According to ML-r²SCAN, the platinum–scandium anti-site defect pair in Pt2Sc6LaSr [No. 160] (charge: 0) has a swap energy ΔE_swap for two nearby atoms of 1.70 eV.

At the ML-r²SCAN level, the aluminum–germanium anti-site defect pair in Al2LaGe2 [No. 164] (charge: 0) shows a swap energy ΔE_swap for two nearby atoms of 1.55 eV.

At the ML-r²SCAN level, the praseodymium–silicon anti-site defect pair in Pr2Si2O7 [No. 227] (charge: 0) shows a swap energy ΔE_swap for two nearby atoms of 4.65 eV.

At the ML-r²SCAN level, the silicon–cobalt anti-site defect pair in ZrCo2Si [No. 63] (charge: 0) shows a swap energy ΔE_swap for two nearby atoms of 1.68 eV.

According to ML-r²SCAN, the copper–tungsten anti-site defect pair in WCuO4 [No. 2] (charge: 0) has a swap energy ΔE_swap for two nearby atoms of 3.29 eV.

At the ML-r2SCAN+rVV10 level, the lanthanum–arsenic anti-site defect pair in LaSrAsS [No. 160] (charge: 0) shows a swap energy ΔE_swap for two nearby atoms of 6.86 eV.

According to ML-r²SCAN, Ir and Ge on each other's sites in Ir3Ge2 [P-3m1] (charge: 0) has a swap energy ΔE_swap for two nearby atoms of 2.91 eV.

According to ML-r2SCAN+rVV10, the cadmium–sulfur anti-site defect pair in Cd2S [No. 157] (charge: 0) has a swap energy ΔE_swap for two nearby atoms of 2.32 eV.

According to ML-r²SCAN, Dy and Ru on each other's sites in Dy5Ru2O12 [C2/m] (charge: 0) has a swap energy ΔE_swap for two nearby atoms of 3.08 eV.

According to ML-r²SCAN, the molybdenum–platinum anti-site defect pair in AuCd-type PtMo (charge: 0) has a swap energy ΔE_swap for two nearby atoms of 1.23 eV.

At the ML-r²SCAN level, the molybdenum–hafnium anti-site defect pair in AlMo4Hf9 [No. 194] (charge: 0) shows a swap energy ΔE_swap for two nearby atoms of 1.45 eV.

At the ML-r²SCAN level, Ga and Mg on each other's sites in Ba2Mg12Ga5 [R-3m] (charge: 0) shows a swap energy ΔE_swap for two nearby atoms of 0.13 eV.

At the ML-r²SCAN level, Ce and In on each other's sites in CePdIn4 [Cmcm] (charge: 0) shows a swap energy ΔE_swap for two nearby atoms of 1.63 eV.

According to ML-r²SCAN, V and Ga on each other's sites in Ti3V8Ga2C9 [C2/m] (charge: 0) has a swap energy ΔE_swap for two nearby atoms of 2.82 eV.

At the ML-r²SCAN level, the tin–zinc anti-site defect pair in chalcopyrite SnZnSb2 (charge: 0) shows a swap energy ΔE_swap for two nearby atoms of 0.55 eV.

According to ML-r²SCAN, Ba and Ga on each other's sites in BaGa2O4 [P21/c] (charge: 0) has a swap energy ΔE_swap for two nearby atoms of 3.90 eV.

At the ML-r2SCAN+rVV10 level, the rubidium–cerium anti-site defect pair in YCeRb2S4 [No. 10] (charge: 0) shows a swap energy ΔE_swap for two nearby atoms of 1.85 eV.

At the ML-r2SCAN+U level, the tellurium–calcium anti-site defect pair in Ca2Te3O8 [No. 64] (charge: 0) shows a swap energy ΔE_swap for two nearby atoms of 2.23 eV.

According to ML-r²SCAN, Ga and Ba on each other's sites in Ba8Ga2Si [C2/m] (charge: 0) has a swap energy ΔE_swap for two nearby atoms of 1.58 eV.

At the ML-r²SCAN level, the rhodium–bromine anti-site defect pair in RhBr2 [No. 166] (charge: 0) shows a swap energy ΔE_swap for two nearby atoms of 3.90 eV.

According to ML-r²SCAN, the ruthenium–gallium anti-site defect pair in GaRu3 [No. 194] (charge: 0) has a swap energy ΔE_swap for two nearby atoms of 0.30 eV.

At the ML-r2SCAN+rVV10 level, the cadmium–mercury anti-site defect pair in CdHg4S5 [No. 156] (charge: 0) shows a swap energy ΔE_swap for two nearby atoms of -0.13 eV.

According to ML-r²SCAN, the cobalt–manganese anti-site defect pair in SnCoMn [No. 62] (charge: 0) has a swap energy ΔE_swap for two nearby atoms of 0.93 eV.

According to ML-r²SCAN, the copper–magnesium anti-site defect pair in AgCu8Mg2 [No. 12] (charge: 0) has a swap energy ΔE_swap for two nearby atoms of 0.10 eV.